Output of a DFT surrogate for materials that may not exist (not first-principles results)

β-Ga1.5Al0.5O3/β-In0.5Al0.5GaO3 heterostructure, pseudomorphic on β-AlIn0.5Ga0.5O3(001); an ML model of a dielectric-dependent hybrid + SOC (remark: this method failed a lab check); Ec(β-Al0.5In0.5GaO3) - Ec(β-Al0.5Ga1.5O3) -0.3 eV
monoclinic Ge5 P6 Se5 (Pm, No. 6), Se_Ge; ML-r2SCAN+rVV10 with HSE06 band edges (remark: further charges may be stable); (0/−) defect level above the top of the valence band 0.5 eV